Values estimated by a neural network for known or invented materials (not first-principles results).

A (130) slab of Sr₂MnZrS₅ (Cmc2₁, orthorhombic) (from the bulk band edges) was studied in ML-DFT (r2SCAN), where its IP equals 5.3 eV. A (102̄) slab of C₄H₁₄F₂Cl₂O₁₀P₂U₂ (P1̄, triclinic) (from the bulk band edges) was studied in ML-r2SCAN+rVV10, where its IP equals 7.3 eV. Within ML-r2SCAN+rVV10, a (022̄1) slab of Bi₂O₃ (R3̄m, rhombohedral) (from the bulk band edges) is found to have an IP of 4.8 eV. A (110) slab of HoNiSb (F4̄3m, cubic) (from the bulk band edges) was studied in ML-DFT (r2SCAN) (remark: 4f levels left out), where its IP equals 3.7 eV. Within ML-hybrid DFT (HSE06), the (100) surface of Y(HSO4)3·H2O (P-1) (from the bulk band edges) is found to have an IP of 9.4 eV. A (010) slab of C₁₆H₁₆N₂ (Cc, monoclinic) (from the bulk band edges) was studied in ML-DFT (r2SCAN), where its IP equals 5.2 eV. Within ML-DFT (r2SCAN), a (001) slab of Ba₂NbAs₃ (C2/c, monoclinic) (from the bulk band edges) is found to have an IP of 3.6 eV. A (010) slab of ZnSb₂ (P2₁/c, monoclinic) (from the bulk band edges) was studied in ML-DFT (r2SCAN), where its IP equals 4.5 eV. Within ML-hybrid DFT (HSE06), a (112̄0) slab of MgGeO₃ (R3c, rhombohedral) (from the bulk band edges) is found to have an IP of 9.4 eV. A (011̄2) slab of MgGeF₆ (R3̄, rhombohedral) (from the bulk band edges) was studied in ML-hybrid DFT (HSE06), where its IP equals 12.1 eV. The (10-2) surface of Cd3ClF5 (P2/m) (from the bulk band edges) was studied in ML-hybrid DFT (HSE06), where its IP equals 8.9 eV. A (112̄2) slab of FrAlVBr₂F₄ (P312, trigonal) (from the bulk band edges) was studied in ML-hybrid DFT (HSE06), where its IP equals 5.1 eV.